crystal; symmetry; theory; 650 nm reflectance [%]
Sr₂Mg₁₅Pd₂; P6/mmm, No. 191; ML-DFT (r2SCAN); 77.4